Surrogate-model predictions

According to estimated r²SCAN+rVV10, a tetragonal Zr$_{9}$S$_{2}$(001)/cubic YSb(100) stack has a separation work of 1.88 J/m².